film of Co (0001) on NiGe (210) (MnP structure) by ML-r2SCAN+rVV10 → film–substrate separation 1.75 angstrom
Mg2Ag3In [Cmmm] by ML-r2SCAN → lightness (L*) 88.5
BaHoAu2 [Fm-3m] by ML-r2SCAN → mass density 11.1 g/cm^3
BaMn2Pd4As4 [No. 139] by ML-r2SCAN → abs(P(EF)) 0.4 %
ZnIF [No. 11] by ML-r2SCAN + spin-orbit coupling → conduction band spin-splitting energy 0.0 meV
Mg3In4Se9 [No. 5] by ML-r2SCAN + spin-orbit coupling → spin splitting of the valence band 0.00 meV
BaCr(SO4)2 [P321] by ML-r2SCAN+U → effective electron mass in the c direction 13.6 m_0
VCo2Ir [No. 123] by ML-r2SCAN → cohesive energy (E_coh) 5.50 eV per atom